Estimated by a model fitted to DFT

[estimated HSE06] alpha-Al2O3, Li_Al-N_i complex (remark: shallow levels aren't counted): -2/-3 thermodynamic level (from VBM) = 4.84 eV
[ML-estimated HSE06] monoclinic HfO2, Cd_Hf substitutional defect directly beside an extra Cu atom between lattice sites (remark: shallow levels aren't counted): position of the +1/0 level above the VBM = 1.12 eV
[ML-estimated HSE06] wurtzite GaN, nearest-neighbor pair of a Mn atom at an interstitial site and As at a Ga site (remark: shallow levels aren't counted): transition level above valence band (+1/0) = 2.47 eV
[ML-HSE06] cubic InP [F-43m], Be interstitial beside Cl substituting for P (remark: shallow levels aren't counted): transition level above valence band (+4/+2) = 0.19 eV
[ML-HSE06] cubic GaP, complex of oxygen in place of one phosphorus atom and an extra, interstitial phosphorus atom (remark: shallow levels aren't counted): -1/-2 ionization level above the VBM = 1.95 eV
[ML-HSE06] anatase TiO2 [I41/amd], substitutional La on the Ti site immediately neighbouring substitutional In on the Ti site (remark: shallow levels aren't counted): position of the +2/+1 level above the VBM = 0.65 eV
[estimated HSE06] beta-Si3N4, Sb on Si's site next to a vacancy of N (remark: shallow levels aren't counted): +2/0 level relative to the VBM = 1.73 eV
[ML-HSE06] orthorhombic Si2N2O, Sr_Si substitutional defect with the I_O substitutional defect as its nearest neighbour (remark: shallow levels aren't counted): thermodynamic +2/+1 level above the valence band = 0.58 eV